Approximate values from a learned model for materials that may not exist

With ML-DFT-r2SCAN, we obtain for YMg6Ag2 (space group No. 123) an optical reflectivity R at 633 nm of 76.1 %.
Calculations on Ca7Ga3SiBi7Pd11 (space group No. 25) with ML-DFT-r2SCAN yield an optical reflectivity R at 633 nm of 54.3 %.